Compound	Method	Remark	Conduction band step from PbZr0.25Sn0.75O3 to YInO3 [eV]
PbZrxSn1−xO3 (x = 0.25)–YInO3 heterointerface, coherently strained to (001)-oriented KTaO3	an ML model of a dielectric-dependent hybrid+SOC	this method failed a lab check	1.15